Properties predicted by machine learning (not first-principles results).

tetragonal Li2GaAlTe4 [I-4] | ML-r²SCAN+rVV10 | cohesive energy 3.3 eV/atom
tetragonal LaVAs2Au [P4/nmm] | ML-r2SCAN | cohesive energy 4.4 eV/atom